Surrogate-model predictions

## 4H-SiC (P63mc), As on C's site next to Ga on Si's site
ML-HSE06 results
remark: shallow levels aren't counted
transition level above valence band (+1/0): 0 eV

## wurtzite zinc(II) oxide, complex formed by substitutional Y on the Zn site and substitutional C on the O site
estimated HSE06 results
remark: shallow levels aren't counted
transition level above valence band (+3/+2): 0.3 eV

## zircon-type hafnium orthosilicate (#141), interstitial W (W_{i}) diffusion, 4+ charge state
surrogate r²SCAN results
migration barrier: 1.17 eV

## cubic yttria (#206), complex formed by substitutional Zn on the Y site and substitutional W on the Y site
ML-HSE06 results
binding energy (positive if they attract) (W_Y(+2) + Zn_Y(-1) → W_Y–Zn_Y(+1)): 1.02 eV